Crystal  Theory  Remark  Predicted Tauc band gap [eV]
amorphous As22S59Te19  ML-r²SCAN with HSE06's shift  a learned potential made the glass; this method failed a lab check  1.31
a-Zr-Al-O-N (cation ratio Zr:Al = 94:6, N/(N+O) = 0.25)  ML-r²SCAN with HSE06's shift  a learned potential made the glass; this method failed a lab check  3.51
a-Al-Hf-O-N (cation ratio Al:Hf = 84:16, N/(N+O) = 0.49)  ML-r²SCAN with HSE06's shift  a learned potential made the glass; this method failed a lab check  4.11
amorphous Ge41Mn35Al24 oxynitride with 50% N  ML-r²SCAN with HSE06's shift  a learned potential made the glass; this method failed a lab check  3.35
a-W-Bi-O-N (cation ratio W:Bi = 54:46, N/(N+O) = 0.38)  ML-r²SCAN with HSE06's shift  a learned potential made the glass; this method failed a lab check  2.92
a-ZrAlGeOx (Zr:Al:Ge = 54:40:6)  ML-r²SCAN with HSE06's shift  a learned potential made the glass; this method failed a lab check  5.32
amorphous Ge14Si9Se77  ML-r²SCAN with HSE06's shift  a learned potential made the glass; this method failed a lab check  1.74
amorphous Hf61Mg39 oxide  ML-r²SCAN with HSE06's shift  a learned potential made the glass; this method failed a lab check  5.59
a-AlYSrOx (Al:Y:Sr = 68:20:12)  ML-r²SCAN with HSE06's shift  a learned potential made the glass; this method failed a lab check  5.63
a-Hf-Y-O-N (cation ratio Hf:Y = 64:36, N/(N+O) = 0.47)  ML-r²SCAN with HSE06's shift  a learned potential made the glass; this method failed a lab check  3.29
a-Sn–Ga–Se (55 at.% Sn, 14 at.% Ga and 31 at.% Se)  ML-r²SCAN with HSE06's shift  a learned potential made the glass; this method failed a lab check  0.27
a-Ge–Sb–Te (32 at.% Ge, 24 at.% Sb and 44 at.% Te)  ML-r²SCAN with HSE06's shift  a learned potential made the glass; this method failed a lab check  0.38
amorphous Si52Sn31Hf17 oxynitride with 50% N  ML-r²SCAN with HSE06's shift  a learned potential made the glass; this method failed a lab check  3.32
amorphous Al50La23O21Si6 oxynitride with 31% N  ML-r²SCAN with HSE06's shift  a learned potential made the glass; this method failed a lab check  4.54
a-K-Lu-Zr-O-N (cation ratio K:Lu:Zr = 82:14:4, N/(N+O) = 0.5)  ML-r²SCAN with HSE06's shift  a learned potential made the glass; this method failed a lab check  2.27
amorphous As81In11Zr5Ba3 oxide  ML-r²SCAN with HSE06's shift  a learned potential made the glass; this method failed a lab check  4.30